Crystal  Functional  Result
B1 MgO (100) deposited on orthorhombic SrCaSi (001)  ML-r²SCAN+rVV10 with HSE06 band edges  valence band step from SrCaSi to MgO -4.17 eV
cubic AlP (110) deposited on orthorhombic Si2N2O (110)  ML-r²SCAN+rVV10 with HSE06 band edges  valence band step from Si2N2O to AlP 1.39 eV